# Neural-network predictions for materials that may not exist (not calculations)

With ML-r2SCAN, we obtain for LaCr2Ge2(001) [I4/mmm, #139] a surface energy per unit area of 1.40 J m-2.

With ML-r2SCAN, we obtain for Tb31SbO48(01-12) [R3, #146] a surface energy per unit area of 1.15 J m-2.

With ML-r2SCAN+rVV10, we obtain for LiSbO3(11-20) [R3c, #161] a surface energy per unit area of 1.83 J m-2.

With ML-r2SCAN+rVV10, we obtain for the (11-20) surface of Ni6Fe3S8 [R3m] a surface energy per unit area of 0.89 J m-2.

Calculations on the (100) surface of Cr7YF16 [Fm-3m] with ML-r2SCAN yield a surface energy per unit area of 0.36 J m-2.

With ML-r2SCAN, we obtain for Lu3Ti9Sn2C3N5(110) [P4/mmm, #123] a surface energy per unit area of 1.49 J m-2.

Calculations on Ir2Cu5(10-1) [C2/c, #15] with ML-r2SCAN yield a surface energy per unit area of 1.89 J m-2.

Calculations on LiSc2S3(0001) [P-3m1, #164] with ML-r2SCAN+rVV10 yield a surface energy per unit area of 0.64 J m-2.

Calculations on SrCaTi2O6(110) [P4/mmm, #123] with ML-r2SCAN yield a surface energy per unit area of 1.19 J m-2.

With ML-r2SCAN+rVV10, we obtain for MgBeSi4Se5S5(113) [P-4n2, #118] a surface energy per unit area of 0.44 J m-2.

With ML-r2SCAN+rVV10, we obtain for Ga2GeTeSe(11-20) [P3m1, #156] a surface energy per unit area of 0.75 J m-2.

Calculations on the (01-12) surface of Be5B12 [R3m] with ML-r2SCAN yield a surface energy per unit area of 1.65 J m-2.

Calculations on PdV2Te4(010) [Pmm2, #25] with ML-r2SCAN yield a surface energy per unit area of 0.28 J m-2.

With ML-r2SCAN, we obtain for NbMo2Rh(210) [P4_2/n, #86] a surface energy per unit area of 2.72 J m-2.

With ML-r2SCAN, we obtain for TaIrCuGa(10-10) [P3_1, #144] a surface energy per unit area of 2.07 J m-2.

With ML-r2SCAN+U+rVV10, we obtain for the (201) surface of FeP2O4 [P42/mbc] a surface energy per unit area of 0.45 J m-2.

With ML-r2SCAN, we obtain for the (110) surface of NaPd3Hg5 [Aem2] a surface energy per unit area of 0.55 J m-2.

With ML-r2SCAN, we obtain for Sr4Mn3Rh5(10-12) [P-6m2, #187] a surface energy per unit area of 1.01 J m-2.

Calculations on Be2Sn2As3P(10-1) [C2, #5] with ML-r2SCAN yield a surface energy per unit area of 0.92 J m-2.

With ML-r2SCAN, we obtain for Ca8Au2Bi(110) [C2/m, #12] a surface energy per unit area of 0.56 J m-2.

With ML-r2SCAN, we obtain for SrGe(10-4) [P2_1/c, #14] a surface energy per unit area of 0.59 J m-2.

Calculations on rock-salt TiO(331) with ML-r2SCAN+rVV10 yield a surface energy per unit area of 1.50 J m-2.

With ML-r2SCAN, we obtain for CaCu2Zn10(010) [Fmmm, #69] a surface energy per unit area of 1.13 J m-2.

With ML-r2SCAN+rVV10, we obtain for Na3Al3Si4S22(110) [P2_1/m, #11] a surface energy per unit area of 0.28 J m-2.

Calculations on BaPo(10-10) [P6_3/mmc, #194] with ML-r2SCAN+rVV10 yield a surface energy per unit area of 0.47 J m-2.

With ML-r2SCAN, we obtain for the (11-22) surface of RbNaBiF6 [P-31c] a surface energy per unit area of 0.17 J m-2.

Calculations on HfNi4Cd(110) [F-43m, #216] with ML-r2SCAN yield a surface energy per unit area of 2.19 J m-2.

With ML-r2SCAN, we obtain for BaHf(BO3)2(10-14) [R-3, #148] a surface energy per unit area of 0.76 J m-2.

With ML-r2SCAN+rVV10, we obtain for Cs12Ag5IrCuTa5Te24(010) [F222, #22] a surface energy per unit area of 0.20 J m-2.

Calculations on CuTi4V7O16(11-26) [R-3m, #166] with ML-r2SCAN+U yield a surface energy per unit area of 1.48 J m-2.

Calculations on HfTe2(0001) [P-3m1, #164] with ML-r2SCAN yield a surface energy per unit area of 0.06 J m-2.

With ML-r2SCAN, we obtain for MgAl2(101) [C2/m, #12] a surface energy per unit area of 0.81 J m-2.